Mo<sub>2</sub>Na<sub>2</sub>SiO<sub>8</sub>F<sub>2</sub> (#141) by ML-r²SCAN => hole effective mass m<sub>h</sub>* 4.9 m0
AuAgPd<sub>2</sub> (#123), Au_Pd–Pd_Au double antisite, charge: 0 by ML-r²SCAN => site-exchange energy for two neighboring atoms 0.15 eV
cesium platinum iodide (#8) by ML-HSE => predicted energy gap 1.36 eV
Al<sub>3</sub>Ga<sub>8</sub>Au<sub>3</sub> (#71) by ML-r²SCAN => ω<sub>p</sub> 5.46 eV
Ca<sub>4</sub>Al<sub>2</sub>Ni<sub>3</sub>Ge<sub>8</sub>Rh<sub>3</sub> (#115) by ML-HSE => predicted energy gap 0.00 eV
yttrium monoselenide (#166) by ML-GGA-PBEsol => room-temperature resistivity 60 μΩ·cm
Ga<sub>4</sub>Mg<sub>2</sub>Ge<sub>3</sub>Sb<sub>3</sub>As<sub>3</sub> (#44), point defect As<sub>Ge</sub>, defect formation energy minimized over growth conditions by ML-r2SCAN with HSE06 band edges (remark: further charges may be stable) => formation energy (E<sub>F</sub> = E<sub>g</sub>/2) 0.78 eV
Sr4TiRuO8 (Cmmm) by ML-HSE => predicted energy gap 1.52 eV
monolayer SnS<sub>2</sub> on a Cu (110) electrode by ML-r2SCAN+rVV10 with HSE06 band edges (remark: this method failed a lab check) => n-type Schottky barrier height 0.56 eV
W(Ge) alloy at 550 K by ML-r²SCAN => segregation free energy at grain boundaries (ΔF<sub>seg</sub>) -1.52 eV
amorphous Ta<sub>2</sub>O<sub>5</sub>-TiO<sub>2</sub> (molar ratio 73.9:26.1) by ML-r2SCAN+rVV10 (remark: a learned potential made the glass) => energy of formation ΔE<sub>f</sub> -3.06 eV atom⁻¹
amorphous Al<sub>2</sub>O<sub>3</sub>-HfO<sub>2</sub>-SiO<sub>2</sub> (molar ratio 60:20.8:19.2) by ML-r²SCAN (remark: a learned potential made the glass) => static relative permittivity ε<sub>r</sub> 9.2